Formula  Functional  Result
F$\bar{4}$3m ScPtSb(100) on a Fdd2 Sr$_3$P$_4$(100) substrate  ML-r²SCAN+rVV10 with HSE06 band edges  VBO (ScPtSb relative to Sr$_3$P$_4$) 1.14 eV
R$\bar{3}$m LiRhO$_2$(0001) on a C2/m HgCdO$_2$(11$\bar{1}$) substrate  ML-r²SCAN+rVV10 with HSE06 band edges  VBO (LiRhO$_2$ relative to HgCdO$_2$) 0.78 eV
Pnma LaGaO$_3$(110) on a Cmce Bi$_2$TeO$_6$(110) substrate  ML-r²SCAN+rVV10 with HSE06 band edges  VBO (LaGaO$_3$ relative to Bi$_2$TeO$_6$) 0.03 eV
P-3m1 BaMg2P2(0001) on F-43m InP(111)A, fit 3  ML-r²SCAN+rVV10 with HSE06 band edges  VBO (BaMg$_2$P$_2$ relative to InP) -0.28 eV
Fm$\bar{3}$m NaCl(100) on a P$\bar{3}$m1 SrMg$_2$Sb$_2$(0001) substrate  ML-r²SCAN+rVV10 with HSE06 band edges  VBO (NaCl relative to SrMg$_2$Sb$_2$) -4.64 eV
P63mc PbI2(0001) on C2/c CaAl4O7(11-1)  ML-r²SCAN+rVV10 with HSE06 band edges  VBO (PbI$_2$ relative to CaAl$_4$O$_7$) 0.52 eV
F$\bar{4}$3m CdS(100) on a Pa$\bar{3}$ MgSe$_2$(100) substrate  ML-r²SCAN+rVV10 with HSE06 band edges  VBO (CdS relative to MgSe$_2$) -0.62 eV
Pnma Mg$_2$SiO$_4$(010) on a Pna2$_1$ LiB$_3$O$_5$(100) substrate, coincidence cell 2  ML-r²SCAN+rVV10 with HSE06 band edges  VBO (Mg$_2$SiO$_4$ relative to LiB$_3$O$_5$) 0.55 eV